Learned estimates of DFT results (not first-principles results).

- Sc3Cr5Bi2Te20 [Cm]: ML-r2SCAN+rVV10 ΔEf -0.56 eV per atom
- LiPN₂ [Pna2₁, orthorhombic]: an ML model of an optimally tuned hybrid estimated energy band gap 7.20 eV